Estimates, from a fitted model

For each compound: ML-estimated characteristic Debye temperature [kelvin]; ML-estimated volume per atom [Å³]; ML-estimated thermal conductivity [W/(m K)]; ML-estimated bulk modulus [GPa]
AuH6C6O2F 228 10.71 1.7 14.3
Nb20.4Ge3.315Ru5.7P0.585 396 16.52 12 225
CeZr4P12 463 17.57 3.9 119
AlLiPd2 312 13.39 100 127
Co2Cr3C (P4132) 515 10.40 5.8 236
Rb2In29 130 28.0 21 34.2
HfAsSe 311 19.76 2.6 111
TaGeS2 274 18.74 17 85
Zn2CuBiS4 260 21.1 1.0 59
Si1.6Mo5P1.4 400 14.15 14 247
AlTlTe2 (I-42d) 151 31.0 0.62 23.2
HfV2Bi4 164 24.1 2.5 65
SrCrRhAs2 (I4/mmm) 242 19.72 8 67
GeNb2O6 455 12.20 2.6 130
EuCoSi2 329 17.40 14 95
EuSnAs 201 27.8 7.1 39.4